Learned estimates of DFT results for known or invented materials (not calculations):

ML-GW (G0W0@r²SCAN) gives monoclinic Cs3InS6Sc2 (space group C2/m, #12) an estimated bandgap of 3.30 eV.
ML-r²SCAN+U+rVV10 predicts that Rb2PtTeO5 (space group Cmcm) has a shear modulus μ of 31.8 GPa.